Calculated results with some random noise added

Formula & Symmetry & System & Method & Remark & Result \\
\hline
4H-SiC & P63mc & Si on C's site next to interstitial O & approximate HSE06 & the host may rearrange around Si_C–O_i(+4); Si_C–O_i(+4) may not be converged & Eb (positive if bound) for EF at the VBM 2.72 eV \\
alpha-aluminium oxide & R-3c & defect pair of C substituting for Al and Y substituting for Al & approximate HSE06 & C_Al–Y_Al(-5) can rearrange into a lower defect; C_Al–Y_Al(-5) has rearranged away from the named sites; the host may rearrange around C_Al–Y_Al(-5); C_Al–Y_Al(-5) may not be converged; the host may rearrange around C_Al(-3) & Eb (positive if bound) for (C_Al–Y_Al)[-5] formed from C_Al[-3] + Y_Al[0] + 2 e⁻ 3.56 eV \\
monoclinic zirconium oxide & P21/c & defect pair of Cl substituting for O and Nb substituting for Zr & approximate HSE06 & - & (0/-1) defect level above the top of the valence band 4.87 eV \\
orthorhombic hafnium dioxide & Pca21 & defect pair of F substituting for O and N substituting for O & approximate HSE06 & F_O–N_O(+5) may not be converged & (+5/+4) defect level above the top of the valence band 0.77 eV \\
monoclinic hafnium zirconate & Pc & defect pair of Sr substituting for Hf and Y substituting for Hf, an ordered alloy & approximate HSE06 & - & (0/-1) defect level above the top of the valence band 0.84 eV \\
wurtzite gallium(III) nitride & P63mc & defect pair of In substituting for Ga and Li substituting for Ga & approximate HSE06 & - & (0/-1) defect level above the top of the valence band 0.07 eV \\